Machine-learning estimates, not calculations

Crystal, Symmetry, Case, Functional, Remark, Result
cubic BAs, F-43m, carbon on the boron site paired with tungsten on the boron site, estimated HSE06, shallow levels aren't counted, thermodynamic charge transition level (+1/0) from the valence band 1.12 eV
germanium, -, Bi_Ge substitutional defect directly beside the O_i defect, ML-predicted HSE06, -, binding energy associated with Bi_Ge(+1) + O_i(0) → Bi_Ge–O_i(+1) 0.01 eV
ceria (CeO2), Fm-3m, first-neighbour pair formed by one Sr atom in place of a host Ce atom and an extra Na atom between lattice sites, ML-estimated HSE06, shallow levels aren't counted, energy of the +1/-1 transition above the valence band top 0.77 eV
rhombohedral LaAlO3, -, nearest-neighbor pair of Si replacing a La atom and substitutional Mg on the La sublattice, ML-estimated HSE06, shallow levels aren't counted, +2/+1 transition level relative to the CBM (downward) 4.97 eV
wurtzite ZnO, -, Zn interstitial beside substitutional Hf on the Zn sublattice, ML-HSE06, shallow levels aren't counted, transition level above valence band (+4/+2) 2 eV
α-Al2O3, -, N on O's site next to Se on O's site, ML-predicted HSE06, shallow levels aren't counted, transition level below conduction band (+5/+3) 7.91 eV
4H-SiC, -, P_C substitutional defect as a nearest neighbour of Zn occupying one C site, surrogate HSE06, shallow levels aren't counted, +2/+1 ionization level above the VBM 0.34 eV
Si2N2O, Cmc21, Ta on Si's site next to a vacancy of N, estimated HSE06, shallow levels aren't counted, 0/-1 level below the conduction band minimum 1.93 eV